cubic TiTaAuSr [F-43m] / ML-r²SCAN / absorptance averaged over the solar spectrum in the opaque limit: 42 %
monoclinic AsTeSe [C2/m] / ML-r2SCAN+rVV10 / absorptance averaged over the solar spectrum in the opaque limit: 50 %
tetragonal Au2PdGa [I-4m2] / ML-r²SCAN / absorptance averaged over the solar spectrum in the opaque limit: 32 %
tetragonal La2MgIr3Al4 [P-4m2] / ML-r²SCAN / absorptance averaged over the solar spectrum in the opaque limit: 39 %
rhombohedral Hf4MoB3N2 [R-3m] / ML-r²SCAN / absorptance averaged over the solar spectrum in the opaque limit: 47 %
orthorhombic Sr3Mg4Pd4 [Immm] / ML-r²SCAN / absorptance averaged over the solar spectrum in the opaque limit: 34 %
cubic Ba3Ca7ZrAl2Cu4 [F-43m] / ML-r²SCAN / absorptance averaged over the solar spectrum in the opaque limit: 41 %
hexagonal CaCo3Si2 [P63/mmc] / ML-r²SCAN / absorptance averaged over the solar spectrum in the opaque limit: 43 %